Surrogate-model predictions

Formula & Functional & Remark & W_sep [J m-2] \\
\hline
Cmcm DyCl3(010) on Fm-3m K2Te(110) & surrogate r²SCAN+rVV10 & - & 0.3 \\
NbN(101̄0) [P6̄m2] on a HgCdO₂(111̄) [C2/m] substrate & surrogate r²SCAN+rVV10 & this method failed a lab check: work of separation & 1 \\
TaS₂(0001) [P6₃/mmc] on a SrMoO₄(001) [I4₁/a] substrate & surrogate r²SCAN+rVV10 & this method failed a lab check: work of separation & 0.3 \\
MgSiN₂(100) [Pna2₁] on a BaAgSb(101̄2) [P6₃/mmc] substrate & surrogate r²SCAN+rVV10 & - & 1.4 \\
Sr(111) on top of Ta-terminated tungsten carbide-type TaN(0001) & surrogate r²SCAN+rVV10 & this method has passed no lab check, and failed one on pairs that react & 2.3 \\
Sr₃BiN(110) [Pm3̄m] on a ScTaO₄(110) [P2/c] substrate & surrogate r²SCAN+rVV10 & - & 1.3 \\
Pmmn RuB2(100) on Pnnm CaCl2(110) & surrogate r²SCAN+rVV10 & this method failed a lab check: work of separation & 0.6 \\
P-6m2 WN(10-12) on I-42d AgInSe2(101) & surrogate r²SCAN+rVV10 & this method failed a lab check: work of separation & 2.4 \\